formula, space group, case, method, remark, result
Bi4Mg12N3P, "Im-3m, no. 229", -, ML-r2SCAN and r2SCAN+rVV10, -, static εr 33.0
BaO9Si4, "P321, no. 150", -, "ML-HSE06 with spin-orbit coupling where it matters, over all directions", -, electron band mass 0.60 mₑ
C24H22N4O8S2, "P-1, no. 2", "V_C center, in the growth that favours it most", ML-r2SCAN with HSE06 band edges, further charges may be stable, defect formation energy E^f for a mid-gap Fermi level 0.43 eV
B3MgV, "Cmcm, no. 63", -, ML-DFT-r2SCAN, -, intraband plasma energy at the r2SCAN level 3.23 eV
In17Rb3S30Sc2, "P3m1, no. 156", -, "ML-r2SCAN+rVV10, without spin-orbit coupling, averaged at 300 K, over all directions", -, ⟨mh*⟩ 3.04 mₑ
As2Dy3Ho3O6, "C2/m, no. 12", -, ML-DFT-r2SCAN, -, hole effective mass mp* 0.40 mₑ
tetragonal Ba2O6TaY(211), -, from the bulk band edges, ML-DFT-r2SCAN, -, ionization energy 5.36 eV
Na3Li9Mg8Sb4O24, Cc, -, "ML-r2SCAN, without spin-orbit coupling, over all directions", -, electron band mass 0.50 mₑ
ZnTe(001) contacted by TaV2, -, -, ML-r2SCAN with HSE06 band edges, this method failed a lab check, n-SBH 1.43 eV
AlAs(001) contacted by TaC, -, -, ML-DFT-r2SCAN, -, interfacial energy γ 1.46 J/m2
MgZn3O4, P-43m, interstitial Mg, ML-DFT-HSE06, further charges may be stable, donor level (0/+1) above Ev 3.03 eV
BiLaS3, "Pnma, no. 62", -, ML-r2SCAN+rVV10, without LO-TO splitting, highest Γ-point phonon frequency 304 1/cm